# Surrogate-model predictions

ML-r²SCAN run on CoSe2 (010) (#58) finished: hydrogen adsorption energy calculated with the r²SCAN functional = 0.15 eV
ML-RPBE run on Cr3YGe2 (11-3) (#12) finished: DFT (RPBE) adsorption energy for Cl* = -1.95 eV
an ML model of the study of adsorption in HSE06 (starting from r2SCAN's structures) run on Sr4ZnGa (P-1), (214) surface finished: HSE06-calculated oxygen adsorption energy ΔE_O = -2.44 eV
ML-r²SCAN run on Sn4MnSc3HfGe2 (100) (#125) finished: hydrogen adsorption energy calculated with the r²SCAN functional = -0.68 eV